Estimates for ideal, clean interfaces

Pm-3m NdZn(110) on Pnnm Zr2Se(100) by estimated r²SCAN+rVV10 → ideal work of separation (W_sep) 1.7 J/m^2
Pm-3m MgAu(111) on Fm-3m ScAs(100) by estimated r²SCAN+rVV10 → ideal work of separation (W_sep) 1.3 J/m^2
MnBi(10-10) [P63/mmc]/LaGa2(10-12) [P6/mmm] junction by estimated r²SCAN+rVV10 → ideal work of separation (W_sep) 1.5 J/m^2
P-43m Cu3VSe4(100) on I4mm BaSrTi2O6(110) [perovskite (100)] by estimated r²SCAN+rVV10 → ideal work of separation (W_sep) 1 J/m^2
RuAl(110) [Pm-3m]/Lu2O3(110) [Ia-3] junction by estimated r²SCAN+rVV10 (remark: this method failed a lab check: work of separation) → ideal work of separation (W_sep) 1.4 J/m^2
Cu(111) on Si-ended RuSi(111) (caesium chloride structure) by estimated r²SCAN+rVV10 (remark: this method has passed no lab check, and failed one on pairs that react) → separation work 3.2 J/m^2
Pm-3m CoAl(111) on I41md NbAs(101) by estimated r²SCAN+rVV10 → ideal work of separation (W_sep) 3.7 J/m^2
Fm-3m ThN(100) on Pm-3m SrHg(100) by estimated r²SCAN+rVV10 → ideal work of separation (W_sep) 1.5 J/m^2
SiO2(101) [P41212]/TlAgTe(001) [Pnma] junction by estimated r²SCAN+rVV10 → ideal work of separation (W_sep) 1.6 J/m^2
YAlO3(100) [Pnma]/HfO2(110) [Pca21] junction by estimated r²SCAN+rVV10 → ideal work of separation (W_sep) 2.9 J/m^2
Fm-3m CaS(100) on I-42d AgInSe2(101) by estimated r²SCAN+rVV10 → ideal work of separation (W_sep) 0.4 J/m^2
Au(111) [Fm-3m]/K2PtCl6(111) [Fm-3m] junction by estimated r²SCAN+rVV10 (remark: this method failed a lab check: work of separation) → ideal work of separation (W_sep) 0.5 J/m^2